Machine-learning estimates, not calculations

Pm-3m TmTl(111) on Cmcm Pd3S(001) / ML-predicted r2SCAN+rVV10 / work of separation (WoS): 3.51 J/m²
Pnma SrHfO3(010) on I4/mmm Bi2O2Se(103) / ML-predicted r2SCAN+rVV10 / work of separation (WoS): 1.19 J/m²
dirhodium phosphide (100) grown on ScPt3 (110) / ML-predicted r2SCAN+rVV10 / work of separation (WoS): 4.11 J/m²
Cmcm Hf3AlN(010) on P-3m1 Ni2In3(01-11) / ML-predicted r2SCAN+rVV10 / work of separation (WoS): 3.1 J/m²
N-terminated Ti3AlN (111)–Cu3Au (111) interface / ML-predicted r2SCAN+rVV10 (remark: this method has passed no lab check, and failed one on pairs that react) / interfacial cleavage energy: 2.48 J/m²
Zr2Ni (101) grown on Pd3Te2 (021) / ML-predicted r2SCAN+rVV10 / work of separation (WoS): 3.55 J/m²
zinc oxide (10-10) grown on argon (100) / ML-predicted r2SCAN+rVV10 / work of separation (WoS): 0.17 J/m²
fcc cobalt (111) grown on scandium antimonide (100) / ML-predicted r2SCAN+rVV10 / work of separation (WoS): 2.32 J/m²
MnGa (001) grown on Na3OCl (100) / ML-predicted r2SCAN+rVV10 (remark: this method failed a lab check: work of separation) / work of separation (WoS): 1.7 J/m²
P-3m1 Ni2In3(10-10) on Pm-3m Ti3InN(111) / ML-predicted r2SCAN+rVV10 / work of separation (WoS): 3.12 J/m²
vanadium aluminum carbide (0001) grown on KSmS2 (0001) / ML-predicted r2SCAN+rVV10 (remark: this method failed a lab check: work of separation) / work of separation (WoS): 0.44 J/m²
Pmmn Cu3Al(100) on P-62m Pd2Si(10-10) / ML-predicted r2SCAN+rVV10 / work of separation (WoS): 3.09 J/m²
Fm-3m TiC(100) on Pa-3 ZnSe2(110) / ML-predicted r2SCAN+rVV10 (remark: this method failed a lab check: work of separation) / work of separation (WoS): 0.9 J/m²
Pm-3m NbO(100) on I-4 ZnAl2Te4(100) / ML-predicted r2SCAN+rVV10 (remark: this method failed a lab check: work of separation) / work of separation (WoS): 1.58 J/m²
PdGa (100) grown on dicobalt silicide (001) / ML-predicted r2SCAN+rVV10 / work of separation (WoS): 3.11 J/m²
lithium chloride (100) grown on silver copper sulfide (010) / ML-predicted r2SCAN+rVV10 / work of separation (WoS): 0.27 J/m²
niobium diarsenide (001) grown on trigonal silica (01-11) / ML-predicted r2SCAN+rVV10 (remark: this method failed a lab check: work of separation) / work of separation (WoS): 1.94 J/m²
hexagonal niobium nitride (10-10) grown on PaIr3 (100) / ML-predicted r2SCAN+rVV10 / work of separation (WoS): 3.21 J/m²
R-3m Ba3Nb2O8(0001) on P63mc InN(10-10) / ML-predicted r2SCAN+rVV10 / work of separation (WoS): 0.89 J/m²
niobium monoboride (001) grown on tungsten diphosphide (021) / ML-predicted r2SCAN+rVV10 / work of separation (WoS): 3.11 J/m²
titanium aluminide (101) grown on iridium trifluoride (0001) / ML-predicted r2SCAN+rVV10 (remark: this method failed a lab check: work of separation) / work of separation (WoS): 4.26 J/m²
LaCu2 (0001) grown on nickel diantimonide (010) / ML-predicted r2SCAN+rVV10 / work of separation (WoS): 2.11 J/m²
P6222 NbGe2(10-10) on Immm Rb2PtS2(001) / ML-predicted r2SCAN+rVV10 (remark: this method failed a lab check: work of separation) / work of separation (WoS): 0.48 J/m²
Ti3AlC (111) grown on palladium thiophosphate (0001) / ML-predicted r2SCAN+rVV10 (remark: this method failed a lab check: work of separation) / work of separation (WoS): 1.66 J/m²